Machine-learning estimates, not calculations

When the Va$_{\mathrm{Ga}}$-N$_{\mathrm{i}}$ complex in β-gallium oxide (C2/m) is calculated with ML-estimated DFT-HSE06 (remark: shallow levels aren't counted), the transition level below conduction band (-1/-2) is 1.48 eV.

We ran ML-estimated DFT-HSE06 on the In$_{\mathrm{Hf}}$-Se$_{\mathrm{O}}$ complex in ordered Hf$_{0.5}$Zr$_{0.5}$O$_{2}$ (Pc) (alloy with ordered site occupancy) and found that its binding energy (positive if they attract) (In_Hf(-1) + Se_O(-1) → In_Hf–Se_O(-2)) is 0.4 eV.